Ba2O3 [P4/nmm, #129] by ML-DFT-r2SCAN => hole mass 2.3 m_e
AlFO3Sr2 [P4/nmm, #129] by ML-DFT-r2SCAN => hole mass 1.3 m_e
BaLi2O4Ti [P3121, #152] by ML-DFT-r2SCAN => hole mass 7 m_e
O8ScSe2V [P1, #1] by ML-DFT-r2SCAN => hole mass 3 m_e